Q: What does ML-r2SCAN+U give for EuCoTeO₆ (P-31c)?
A: The electron effective mass is 22 m_e.

Q: What does ML-r²SCAN give for CrSi3N5 (P212121)?
A: The electron effective mass is 7 m_e.

Q: What does ML-r2SCAN with HSE06 band edges give for the point defect S_O in Ba₄Sn₃O₁₀ (I4/mmm) (remark: further charges may be stable)?
A: The transition level above valence band (+1/0) is 1.0 eV.

Task: estimate the ML-r²SCAN result for amorphous ZrO₂ with a crystalline Pt₃W overlayer (remark: a learned potential made the glass).
Answer: unrelaxed work of separation 2.5 J/m²

Task: estimate the ML-r²SCAN result for the (0001) face of NaCdBr₃ (R-3).
Answer: ionization potential 7.6 eV

Task: estimate the ML-r²SCAN result for AgSiNbO5 (Cm).
Answer: predicted band gap 2.4 eV

Q: What does ML-r2SCAN+U give for one calcium and one manganese atom with their lattice sites swapped in La₂CaMnO₆ (R-3) (charge: 0)?
A: The energy to exchange two nearby atoms is 3.1 eV.

Q: What does ML-r2SCAN+U give for one oxygen and one manganese atom with their lattice sites swapped in MnO₂ (P4₂/mnm) (charge: 0)?
A: The energy to exchange two nearby atoms is 10.7 eV.

Q: What does ML-r²SCAN give for Ti₃MoN₅ (P-6m2)?
A: The predicted band gap is 0.0 eV.

Q: What does ML-r2SCAN+rVV10 give for CsRbPtSe2 (Imm2)?
A: The electron effective mass is 0.9 m_e.

Q: What does ML-r2SCAN+rVV10 give for K₃Pb₂US₆ (C2/m) (at 300 K)?
A: The isotopically pure lattice thermal conductivity is 1.4 W/(m K).

Task: estimate the ML-r2SCAN+rVV10 with HSE06 band edges result for bcc Cr(100) deposited on corundum-type Mg₄Nb₂O₉(0001) (remark: this method failed a lab check).
Answer: electron barrier 0.7 eV